Output of a DFT surrogate for known or invented materials (not first-principles results)

When the (Ru_Ga + Ga_Ru) defect complex in GaRu in Pmma (charge: 0) is calculated with ML-r2SCAN meta-GGA, the energy required to interchange two atoms on nearby lattice sites is 1.43 eV.
We ran ML-r2SCAN meta-GGA on the Bi–Al antisite pair in Bi<sub>2</sub>AlO<sub>4</sub>Cl in P4/mmm, tetragonal (charge: 0) and found that its energy required to interchange two atoms on nearby lattice sites is 2.70 eV.
We ran ML-r2SCAN+U on the interchange of one Cu atom and one V atom in V2CuTeO7 in P-1 (charge: 0) and found that its energy required to interchange two atoms on nearby lattice sites is 1.33 eV.
We ran ML-r2SCAN+rVV10 on the (S_Se + Se_S) defect complex in Ge2SeS3 in P3m1 (charge: 0) and found that its energy required to interchange two atoms on nearby lattice sites is -0.16 eV.
When the (Ag_Sb + Sb_Ag) defect complex in AgBaSb in P63/mmc (charge: 0) is calculated with ML-r2SCAN+rVV10, the energy required to interchange two atoms on nearby lattice sites is 2.39 eV.
When the (Au_Ge + Ge_Au) defect complex in Au4AgCa2Ge3 in P-4m2 (charge: 0) is calculated with ML-r2SCAN meta-GGA, the energy required to interchange two atoms on nearby lattice sites is 0.02 eV.
When V and Rh on each other's sites in V2CrRh5 in Pbam (charge: 0) is calculated with ML-r2SCAN meta-GGA, the energy required to interchange two atoms on nearby lattice sites is 0.68 eV.
When Ni and Zr on each other's sites in ZrNiZn in Pnma (charge: 0) is calculated with ML-r2SCAN meta-GGA, the energy required to interchange two atoms on nearby lattice sites is 2.34 eV.
We ran ML-r2SCAN meta-GGA on the (Ga_Rh + Rh_Ga) defect complex in Ga5RhSc3 in P-62m (charge: 0) and found that its energy required to interchange two atoms on nearby lattice sites is 0.71 eV.
We ran ML-r2SCAN meta-GGA on Hg and Sn on each other's sites in Rh5HgSn6 in P4/mmm (charge: 0) and found that its energy required to interchange two atoms on nearby lattice sites is 0.09 eV.
We ran ML-r2SCAN meta-GGA on the (Ca_Li + Li_Ca) defect complex in OsCa3LiO6 in R-3c (charge: 0) and found that its energy required to interchange two atoms on nearby lattice sites is 1.39 eV.
When Sc and Ta on each other's sites in ScTaMnIr in F-43m (charge: 0) is calculated with ML-r2SCAN meta-GGA, the energy required to interchange two atoms on nearby lattice sites is 0.12 eV.